compound  symmetry  functional  shear modulus [GPa]
ZnPtTa intermetallic  Pmmm, orthorhombic  ML-r2SCAN  89
TiSi39C40  Cm, monoclinic  ML-r2SCAN  198